Calculated results with some random noise added

Within approximate HSE, the (S$_{\mathrm{O}}$–C$_{\mathrm{Si}}$) defect complex in alpha-quartz silica (space group P3$_2$21) (remark: C_Si–S_O can rearrange into a lower defect; the host may rearrange around C_Si–S_O(+2)) is found to have a (+/2+) charge transition level below the CBM of 6.43 eV.

The (S$_{\mathrm{N}}$–Be$_{\mathrm{Al}}$) defect complex in wurtzite aluminum nitride (space group P6$_3$mc) was studied in approximate HSE, where its (0/+) charge transition level below the CBM equals 5 eV.